Estimates for ideal, clean interfaces

formula, functional, remark, W_sep [J/m^2]
VSi-terminated A15-structured V3Si(001)–Pt3Sn(111) interface, ML-r2SCAN+rVV10, "this method has passed no lab check, and failed one on pairs that react", 4
C2/m TaAs2(20-1)/Pm-3m PdCu3(100) stack, ML-r2SCAN+rVV10, -, 2.6